crystal & theory & remark & separation work [J m⁻²] \\
\hline
cubic ZrIr$_{3}$(100)/orthorhombic KO(111) interface & ML-r2SCAN+rVV10 & this method failed a lab check & 0.81 \\
tetragonal LaOBr(001)/hexagonal CuScO$_{2}$(11$\bar{2}$2) interface, fit 3 & ML-r2SCAN+rVV10 & this method failed a lab check & 0.53 \\